Estimated by a model fitted to DFT

At the estimated r2SCAN+rVV10 level, I4/mcm Zr2Si(211) on P63mc CdSe(10-10) (remark: this method failed a lab check: work of separation) shows a work per unit area to separate the interface into two free surfaces of 1.66 J/m^2.

At the estimated r2SCAN+rVV10 level, Fm-3m Cu(111) on R-3m CsICl2(10-11) (remark: this method failed a lab check: work of separation) shows a work per unit area to separate the interface into two free surfaces of 1.5 J/m^2.